The numbers that follow are not calculations or measurements: all are machine-learned estimates of what the specified method would give. Some random noise has been added.

With the estimated HSE06 hybrid DFT functional, the binding energy of the complex (neutral pair from neutral constituents, positive = bound) for the P_{Te}–Ag_{i} center in cadmium telluride works out to about 1.0 eV.
Estimated binding energy (positive if they attract) (between neutral defects) for a Se dopant on an O site adjacent to interstitial F in hexagonal lanthanum oxide (P-3m1) (estimated HSE06 hybrid DFT): about 0.6 eV.
The estimated HSE06 hybrid DFT functional places the association energy for neutral pair from neutral constituents (isolated defects minus complex) for a vacancy of Ti next to Be on Ti's site in rutile TiO2 (P42/mnm) at -1.8 eV.
The estimated HSE06 hybrid DFT complex binding energy for neutral defects (energy cost of separating the pair) for Na on Sn's site next to interstitial Pd in rutile SnO2 (P42/mnm) is 4.9 eV.
Estimated HSE06 hybrid DFT predicts the pairing energy for neutral pair from neutral constituents (energy cost of separating the pair) for the V_Al–Li_Al complex in aluminium arsenide to be 0.84 eV.
